The numbers that follow are not calculations or measurements: all are machine-learned estimates of what the specified method would give. Some random noise has been added.

The surrogate r²SCAN+rVV10 functional places the work of separation (relaxed separated slabs minus the joined interface, per unit area, with the impurity on its preferred side) for Pd₂Si(112̄1) coated with Cr(110), with 4.7e14 atoms/cm² of H at the boundary (remark: this method has passed no lab check, and failed one on pairs that react) at 3.2 J/m2.
With exchange and correlation described by surrogate DFT-r2SCAN, the segregation energy per dopant atom for a single Al interstitial sitting between the amorphous Si₀.₂Ti₀.₈O₂ film and the SiGe(001) surface (remark: an idealized interface; a learned potential made the glass) is -3.9 eV.
The surrogate DFT-HSE06 prediction for the complex binding energy (positive means attraction) for neutral pair from neutral constituents of Se on Te's site next to interstitial Li in ZnTe (F-43m) is about 0.4 eV.
Turning to the vacancy-dopant cluster InAl3V in Si, the surrogate DFT-HSE06 total binding energy (neutral cluster relative to all its separate neutral parts, positive if bound) amounts to 5.23 eV.
We consider the Ni(001)/Pd-ended PdCoO₂(0001) stack with 2.1 atoms of H per square nanometre between the layers (remark: this method has passed no lab check, and failed one on pairs that react), for which the surrogate r²SCAN+rVV10 work of separation (relaxed separated slabs minus the joined interface, per unit area, with the impurity on its preferred side) is 5.1 J/m2.
According to surrogate r²SCAN+rVV10, the interfacial work of separation for NiAl(110) on Mo₅Si₃(101) with 14.4 atoms/nm² of Mn between them (remark: this method has passed no lab check, and failed one on pairs that react) equals about 4.14 J/m2.
For a system consisting of the Vac(N)-Re(Si) complex in β-Si3N4, the surrogate DFT-HSE06 binding energy E_b (positive = bound) for neutral pair from neutral constituents is about 5.2 eV.
